1. zinc hexafluoroantimonate in P-1: ML-HSE06 ion-clamped dielectric constant 2.16
2. RbInW2O8 in P-3m1: ML-r2SCAN shear modulus G 18.3 GPa